All values below are estimates from a machine-learned model of what the named method would give, not calculations or measurements. Some random noise has been added.

The ML-estimated r²SCAN relaxed work of adhesion for Sr(001)/ZrC(001) (rock salt type) with sulfur at a coverage of 2.25 ML between film and substrate (remark: not checked against measurements) is about 0.02 J m-2.
For MgB2(10-11) (aluminium diboride type) covered first with 13.3 oxygen atoms per square nanometre and then with Al(001) (remark: not checked against measurements), ML-estimated r²SCAN gives the work of separation after relaxation as about 0.4 J m-2.
ML-estimated r²SCAN | the Pt(001)/IrO2(110) (rutile type) stack with 9.0e14 atoms/cm² of boron between the layers (remark: not checked against measurements) | relaxed work of separation | about 2.5 J m-2
ML-estimated r²SCAN relaxed separation energy per unit area for a layer of Cr(110) on a substrate of TiB(101) (FeB type) with an amount of sulfur equivalent to 0.17 ML sandwiched between them (remark: not checked against measurements): about 1.8 J m-2.
Modelling the Ta(110)/Ni2Si(100) (Co2Si type) stack with 0.40 ML of boron between the layers (remark: this method has passed no lab check, and failed one on pairs that react) with ML-estimated r2SCAN+rVV10, one finds that the relaxed separation work is about 5.05 J m-2.
For a film of Pt(001) on GaPO4(01-12) (berlinite type) with 6.0 sulfur atoms per square nanometre at the interface (remark: not checked against measurements), ML-estimated r²SCAN gives the work of adhesion (energy per area to part the interface into relaxed surfaces, leaving the impurity where the energy is lower) as 0.13 J m-2.
Checked the ML-estimated r2SCAN+rVV10 interfacial work of separation for a layer of W(110) on a substrate of Sr-terminated SrVO3(001) (cubic perovskite type) with boron at an areal density of 6.9 nm^-2 sandwiched between them (remark: this method has passed no lab check, and failed one on pairs that react) and got 1.8 J m-2.
ML-estimated r2SCAN+rVV10 | the Ca(111)/Ti-terminated Ti2AlC(0001) (211 MAX type) boundary decorated with 12.4 oxygen atoms per square nanometre (remark: this method has passed no lab check, and failed one on pairs that react) | relaxed separation work | 3.1 J m-2
The short answer is that the ML-estimated r2SCAN+rVV10 relaxed film-substrate work of separation for K(110) bonded to WSi2(001) (molybdenum disilicide type) with oxygen at an areal density of 12.2 nm^-2 in between (remark: this method has passed no lab check, and failed one on pairs that react) is 2.0 J m-2.
Question: For the CuAu(101)-on-Hf-terminated HfB2(0001) (aluminium diboride type) interface carrying sulfur at a dose of 1.3e15 cm^-2 (remark: not checked against measurements), what is the relaxed work of separation (cost per unit area of detaching the film, with the impurity on the more favourable face) in ML-estimated r²SCAN? Answer: about 0.8 J m-2.
At the ML-estimated r²SCAN level, the relaxed work of separation (impurity left on the energetically preferred surface) for an interface holding 1.1e15 atoms/cm² of sulfur between Nb(110) and Ta2B(101) (CuAl2 type) (remark: not checked against measurements) is about 2.8 J m-2.
In the ML-estimated r²SCAN description of the Rh(111)/SiO2(101) (α-cristobalite structure) stack with 1/2 ML of magnesium between the layers (remark: not checked against measurements), the work of separation (relaxed separated slabs minus the joined interface, per unit area, with the impurity on its preferred side) is 1.1 J m-2.
